Calculated results with some random noise added

diamond-cubic germanium, Mn hopping between interstitial positions, q = +2, unpaired electrons: 5 by approximate HSE06 => E<sub>mig</sub> for 3D diffusion 0.18 eV
hexagonal gallium nitride, Ca–Sn defect pair (Ca<sub>Ga</sub>–Sn<sub>Ga</sub>) by approximate HSE06 => pairing energy (neutral defects, energy released on pairing) 3.17 eV